Predictions of a model fitted to DFT for real and hypothetical materials (not simulated directly):

Crystal	Symmetry	Theory	Remark	Result
Sr₅NdCuMg₅O₁₂	P2₁/m, #11	ML-HSE06 hybrid DFT	4f levels left out	estimated band gap 3.44 eV
a-Zr₂₀.₁Y₈.₃Hf₆.₂O₆₅.₃	-	ML-r2SCAN meta-GGA	a learned potential made the glass	static dielectric constant 22.1
1L-WSSe (S side down) on an Ag(100) electrode	-	ML-r2SCAN+rVV10	-	unrelaxed work of separation 0.70 J/m²
In₃SbO₇	Cmcm, #63	ML-HSE06 with spin-orbit coupling where it matters, over all directions	-	electron effective mass 0.216 m_e
a-Si–Ca–O–N (31.7 at.% Si, 8.9 at.% Ca, 33.2 at.% O and 26.1 at.% N)	-	ML-r2SCAN with HSE06's shift	a learned potential made the glass; this method failed a lab check	estimated Tauc gap 5.23 eV
lithium indium sulfide (LiInS₂)	I4̄2d, #122	ML-r2SCAN meta-GGA	-	electronic permittivity 4.61
Ta-ended ε-Fe2N-structured Ta₂N(0001) covered by Ga(010)	-	ML-r2SCAN+rVV10	this method failed a lab check	work of separation 3.89 J/m²
HfPd₃/diamond(110)	-	ML-r2SCAN with HSE06 band edges	this method failed a lab check	electron barrier 4.23 eV